Machine-learning estimates, not calculations

{"compound": "Immm CsO(011) on I4/mmm Ba2ZrO4(001)", "method": "ML-estimated r²SCAN+rVV10", "ideal work of separation (W_sep) [J m-2]": 0.2}
{"compound": "rock salt-structured TaN (001) with a Li (110) overlayer", "method": "ML-estimated r²SCAN+rVV10", "remark": "this method has passed no lab check, and failed one on pairs that react", "separation work [J m-2]": 1.73}
{"compound": "P63/m Ti3Se4(10-10) on P21/m TiS3(001)", "method": "ML-estimated r²SCAN+rVV10", "remark": "this method failed a lab check: work of separation", "ideal work of separation (W_sep) [J m-2]": 1.66}
{"compound": "Pnma Ru2Si(010) on Pnma GeS(001)", "method": "ML-estimated r²SCAN+rVV10", "remark": "this method failed a lab check: work of separation", "ideal work of separation (W_sep) [J m-2]": 1.81}
{"compound": "R3m InSe(0001) on R-3m La2GeI2(0001)", "method": "ML-estimated r²SCAN+rVV10", "ideal work of separation (W_sep) [J m-2]": 0.17}
{"compound": "Pd₂Si (0001) with a Ca (001) overlayer", "method": "ML-estimated r²SCAN+rVV10", "remark": "this method has passed no lab check, and failed one on pairs that react", "separation work [J m-2]": 2.45}
{"compound": "CoSi₂ (110) with a Sr (111) overlayer", "method": "ML-estimated r²SCAN+rVV10", "remark": "this method has passed no lab check, and failed one on pairs that react", "separation work [J m-2]": 2.11}
{"compound": "chalcopyrite-type ZnSnSb₂ (110) covered by cubic AuZn (110)", "method": "ML-estimated r²SCAN+rVV10", "remark": "this method failed a lab check: work of separation", "ideal work of separation (W_sep) [J m-2]": 1.26}
{"compound": "LiNbO₃ (112̄0) with an Os (0001) overlayer", "method": "ML-estimated r²SCAN+rVV10", "remark": "this method failed a lab check: a work of adhesion's change between two substrates", "separation work [J m-2]": 1.49}
{"compound": "rhombohedral NdAlO₃ (011̄2) covered by cubic MgAg (100)", "method": "ML-estimated r²SCAN+rVV10", "remark": "this method failed a lab check: work of separation", "ideal work of separation (W_sep) [J m-2]": 1.15}
{"compound": "rhombohedral double perovskite Ba₂BiSbO₆ (112̄0) covered by hexagonal MoTe₂ (0001)", "method": "ML-estimated r²SCAN+rVV10", "ideal work of separation (W_sep) [J m-2]": 0.32}
{"compound": "TiAl3-type NbGa₃ (001) covered by B2 TmTl (111)", "method": "ML-estimated r²SCAN+rVV10", "ideal work of separation (W_sep) [J m-2]": 2.28}
{"compound": "monoclinic Sr₂B₂O₅ (101) covered by rhombohedral CaCN₂ (011̄2)", "method": "ML-estimated r²SCAN+rVV10", "ideal work of separation (W_sep) [J m-2]": 0.74}
{"compound": "tetragonal Ta₅Ge₃ (101) covered by hexagonal C (0001)", "method": "ML-estimated r²SCAN+rVV10", "ideal work of separation (W_sep) [J m-2]": 1.07}
{"compound": "face-centered cubic Au (111) covered by orthorhombic Zr₃AlN (001)", "method": "ML-estimated r²SCAN+rVV10", "ideal work of separation (W_sep) [J m-2]": 3.27}
{"compound": "Pm-3m LaPd3(111) on P3121 GeO2(10-10)", "method": "ML-estimated r²SCAN+rVV10", "remark": "this method failed a lab check: work of separation", "ideal work of separation (W_sep) [J m-2]": 2.75}
{"compound": "tetragonal BaO₂ (001) covered by tetragonal TiAl (001)", "method": "ML-estimated r²SCAN+rVV10", "remark": "this method failed a lab check: work of separation", "ideal work of separation (W_sep) [J m-2]": 6.56}
{"compound": "Cmmm BiTi8O7(010) on I4/mmm In(110)", "method": "ML-estimated r²SCAN+rVV10", "ideal work of separation (W_sep) [J m-2]": 0.95}
{"compound": "ThO₂ (110) with a Sn (100) overlayer", "method": "ML-estimated r²SCAN+rVV10", "remark": "this method failed a lab check: a work of adhesion's change between two substrates", "separation work [J m-2]": 0.62}
{"compound": "Cmc21 Rb2Se3(110) on Pnma YF3(101)", "method": "ML-estimated r²SCAN+rVV10", "ideal work of separation (W_sep) [J m-2]": 0.49}
{"compound": "tetragonal TaRu (101) covered by orthorhombic V₆Si₅ (011)", "method": "ML-estimated r²SCAN+rVV10", "ideal work of separation (W_sep) [J m-2]": 4.03}
{"compound": "rhombohedral CsICl₂ (011̄2) covered by rhombohedral Ti₅Al₂C₃ (0001)", "method": "ML-estimated r²SCAN+rVV10", "remark": "this method failed a lab check: work of separation", "ideal work of separation (W_sep) [J m-2]": 3.17}
{"compound": "CaZrO₃ (001) with a Bi (0001) overlayer", "method": "ML-estimated r²SCAN+rVV10", "remark": "this method failed a lab check: a work of adhesion's change between two substrates", "separation work [J m-2]": 0.37}
{"compound": "R-3c LaAlO3(11-20) on Pm-3m CsBr(110)", "method": "ML-estimated r²SCAN+rVV10", "ideal work of separation (W_sep) [J m-2]": 0.48}
{"compound": "monoclinic ScTaO₄ (110) covered by orthorhombic ZrSi (001)", "method": "ML-estimated r²SCAN+rVV10", "remark": "this method failed a lab check: work of separation", "ideal work of separation (W_sep) [J m-2]": 1.48}
{"compound": "cubic KCl (110) covered by zinc-blende AgI (100)", "method": "ML-estimated r²SCAN+rVV10", "ideal work of separation (W_sep) [J m-2]": 0.35}
{"compound": "P63mc CdSe(0001)A on P-3m1 MgI2(0001)", "method": "ML-estimated r²SCAN+rVV10", "ideal work of separation (W_sep) [J m-2]": 0.17}
{"compound": "rhombohedral Al₂O₃ (011̄2) covered by t-HfO₂ (100)", "method": "ML-estimated r²SCAN+rVV10", "ideal work of separation (W_sep) [J m-2]": 2.03}
{"compound": "N-ended Ta₂N (0001) with an Ag (111) overlayer", "method": "ML-estimated r²SCAN+rVV10", "remark": "this method has passed no lab check, and failed one on pairs that react", "separation work [J m-2]": 1.34}
{"compound": "hexagonal CrSi₂ (101̄0) covered by hexagonal C (0001)", "method": "ML-estimated r²SCAN+rVV10", "remark": "this method failed a lab check: work of separation", "ideal work of separation (W_sep) [J m-2]": 1.02}
{"compound": "orthorhombic Bi₂S₃ (100) covered by hexagonal Hf₅Ge₃ (101̄0)", "method": "ML-estimated r²SCAN+rVV10", "remark": "this method failed a lab check: work of separation", "ideal work of separation (W_sep) [J m-2]": 2.6}
{"compound": "Pd(111) on SnO(001) (litharge structure)", "method": "ML-estimated r²SCAN+rVV10", "remark": "this method failed a lab check: a work of adhesion's change between two substrates", "separation work [J m-2]": 2.29}